According to ML-r2SCAN meta-GGA, Hf4GaU2 intermetallic (No. 63) has a reflectance (450 nm) of 55.7 %.

At the ML-r2SCAN meta-GGA level, BaLaMg2Sn2 (P-3m1) shows a reflectance (450 nm) of 46.9 %.

At the ML-r2SCAN meta-GGA level, ZrTaCu5GePt8 (No. 38) shows a reflectance (450 nm) of 53.9 %.

According to ML-r2SCAN meta-GGA, ScZr2Ru (Pnma) has a reflectance (450 nm) of 52.8 %.

According to ML-r2SCAN meta-GGA, YbAgSi (ytterbium silver silicide) (No. 189) has a reflectance (450 nm) of 46.0 %.

According to ML-r2SCAN meta-GGA, MgIr2Sb2 (magnesium iridium antimonide) (No. 129) has a reflectance (450 nm) of 42.9 %.

According to ML-r2SCAN meta-GGA, Cu3Au8Ga2 (P2/m) has a reflectance (450 nm) of 57.9 %.

According to ML-r2SCAN meta-GGA, TaMnNiGa intermetallic (No. 216) has a reflectance (450 nm) of 51.0 %.

According to ML-r2SCAN meta-GGA, NaSc2Cu4Si4 (Immm) has a reflectance (450 nm) of 48.5 %.

At the ML-r2SCAN meta-GGA level, Zr2ZnAl2 intermetallic (No. 12) shows a reflectance (450 nm) of 44.3 %.

According to ML-r2SCAN meta-GGA, Hf2Be5Pt intermetallic (No. 65) has a reflectance (450 nm) of 47.0 %.

According to ML-r2SCAN meta-GGA, Co11Si28 (R-3m) has a reflectance (450 nm) of 42.4 %.

According to ML-r2SCAN meta-GGA, La3CrPd intermetallic (No. 12) has a reflectance (450 nm) of 52.9 %.

According to ML-r2SCAN meta-GGA, HfCo4Pt intermetallic (No. 216) has a reflectance (450 nm) of 53.7 %.

At the ML-r2SCAN meta-GGA level, Ca2Ba4Zn3In (P-4m2) shows a reflectance (450 nm) of 53.4 %.

According to ML-r2SCAN meta-GGA, GdZrRh4Zn2 intermetallic (No. 123) has a reflectance (450 nm) of 46.8 %.